# Approximate values from a learned model for real and hypothetical materials

Calculations on ZnCuLaP2 (space group P3m1) with ML-r²SCAN (remark: without LO-TO splitting) yield a highest zone-center phonon of 309 cm⁻¹.
With ML-r²SCAN, we obtain for RaPF7 (space group C2) (remark: without LO-TO splitting) a highest zone-center phonon of 851 cm⁻¹.
With ML-r²SCAN, we obtain for ScGaO2 (space group R-3m) (remark: without LO-TO splitting) a highest zone-center phonon of 615 cm⁻¹.
With ML-PBE0, we obtain for RaSrO4 (space group P-1) (remark: without LO-TO splitting) a highest zone-center phonon of 945 cm⁻¹.
Calculations on HoO4N (space group Aem2) with ML-r²SCAN (remark: without LO-TO splitting) yield a highest zone-center phonon of 1669 cm⁻¹.
With ML-r²SCAN+rVV10, we obtain for AuLaBaTeS2 (space group Cmcm) (remark: without LO-TO splitting) a highest zone-center phonon of 256 cm⁻¹.
Calculations on NaSi (space group C2/c) with ML-r²SCAN (remark: without LO-TO splitting) yield a highest zone-center phonon of 487 cm⁻¹.
With ML-r²SCAN, we obtain for K5Mo3O12H (space group P-1) (remark: without LO-TO splitting) a highest zone-center phonon of 2606 cm⁻¹.
Calculations on In2SrSe2S2 (space group Cccm) with ML-r²SCAN+rVV10 (remark: without LO-TO splitting) yield a highest zone-center phonon of 336 cm⁻¹.
With ML-r²SCAN+U, we obtain for Np2Gd3Eu3Li10O21 (space group P2_1) (remark: without LO-TO splitting) a highest zone-center phonon of 739 cm⁻¹.
With ML-r²SCANh, we obtain for Sn3Mo2O12 (space group Pbcn) (remark: without LO-TO splitting) a highest zone-center phonon of 1005 cm⁻¹.
Calculations on Fe2Ge2S7 (space group C2) with ML-r²SCAN (remark: without LO-TO splitting) yield a highest zone-center phonon of 426 cm⁻¹.